formula, symmetry, case, theory, remark, result
H-terminated diamond(001)–RhSb interface, -, -, ML-r2SCAN, -, interfacial energy γ 1.13 J/m^2
Pt3Sn(111) on top of RuB2(210) (ruthenium diboride type), -, -, ML-r2SCAN+rVV10, this method failed a lab check, W_sep 3.24 J/m^2
La2 O6 Pd1 Si1, "P-1, No. 2", -, ML-r2SCAN, -, static dielectric constant 14.4
a-Si0.89Sc0.11O1.94, -, -, ML-HSE06, a learned potential made the glass, predicted E_g (with band tails) 6.05 eV
a-Si0.72Al0.19B0.05P0.04O1.9, -, -, ML-r2SCAN with HSE06's shift, a learned potential made the glass; this method failed a lab check, predicted Tauc gap 7.17 eV
amorphous Sn48Hf30In16Zn6 oxide, -, -, ML-r2SCAN, a learned potential made the glass, low-frequency dielectric constant 16.0
Ga4 Mg3 Se8, "C2/m, No. 12", -, ML-r2SCAN+rVV10, -, shear elastic modulus 23.3 GPa
sodium germanate, "P212121, No. 19", "neutral missing oxygen atom (VO), O-rich", ML-r2SCAN+rVV10, -, formation energy E_f 3.64 eV
Cs2NpBr4Cl2, C2/m, -, ML-r2SCAN+rVV10, without LO-TO splitting, ω_max(Γ) 270 cm^-1
ML GaS supported on Pt(100), -, -, ML-r2SCAN+rVV10 with HSE06 band edges, this method failed a lab check, n-type Schottky barrier 1.11 eV
"film of cubic AgBr(100) on tetragonal TeO2(101), lattice match 2", -, -, ML-r2SCAN+rVV10 with HSE06 band edges, -, valence-band edge of AgBr above that of TeO2 1.64 eV
Ca3 Ni2 Pt1, "P4/mmm, No. 123", -, ML-r2SCAN, -, plasma energy 3.73 eV